Estimated by a model fitted to DFT

## P6_3/mmc MoTe2(0001)/Pnma BaCO3(001) stack
ML-r²SCAN+rVV10 results
work of separation: 0.27 J/m²

## Fm-3m Pd(111)/P6_3/mmc Ti3AlC2(0001) stack
ML-r²SCAN+rVV10 results
work of separation: 5.64 J/m²

## Fm-3m TaC(100)/R-3m CuInO2(01-12) stack
ML-r²SCAN+rVV10 results
remark: this method failed a lab check: work of separation
work of separation: 2.02 J/m²

## Cmcm VB(010) on Pm-3m VTc(111)
ML-r²SCAN+rVV10 results
work of separation: 5.14 J/m²

## Fm-3m Ni(111)/I4_1/amd Mo2N(100) stack
ML-r²SCAN+rVV10 results
work of separation: 3.79 J/m²

## R-3 Mo3Te4(01-12) on F-43m BN(110)
ML-r²SCAN+rVV10 results
remark: this method failed a lab check: work of separation
work of separation: 0.28 J/m²

## Pm-3m ZrRh3(100) on Fd-3m Pd13Te3(100)
ML-r²SCAN+rVV10 results
work of separation: 3.92 J/m²

## Rh(111)–rutile-type TiO2(100) interface
ML-r²SCAN+rVV10 results
remark: this method failed a lab check: a work of adhesion's change between two substrates
work of separation: 1.14 J/m²

## In(101)–Na2O(110) interface
ML-r²SCAN+rVV10 results
remark: this method failed a lab check: a work of adhesion's change between two substrates
work of separation: 1 J/m²

## I4/mmm WSi2(001)/Cmcm FeAl6(001) stack
ML-r²SCAN+rVV10 results
work of separation: 2.85 J/m²

## Pm-3m HfRu(110) on P42/mnm RuO2(110)
ML-r²SCAN+rVV10 results
work of separation: 4.33 J/m²

## Pm-3m FeNi3(100)/I4/mcm Nb5Ge3(110) stack
ML-r²SCAN+rVV10 results
work of separation: 4.84 J/m²

## Pm-3m LuMg(100)/Fm-3m CdF2(110) stack
ML-r²SCAN+rVV10 results
remark: this method failed a lab check: work of separation
work of separation: 3.88 J/m²

## Cmcm TaB(010) on Pm-3m ThTe(111)
ML-r²SCAN+rVV10 results
work of separation: 2.91 J/m²

## Im-3m Nb(110)/R-3m RbLuSe2(0001) stack
ML-r²SCAN+rVV10 results
remark: this method failed a lab check: work of separation
work of separation: 0.28 J/m²

## Pnma Ir2Si(100)/C2/m NbAs2(20-1) stack
ML-r²SCAN+rVV10 results
work of separation: 3.1 J/m²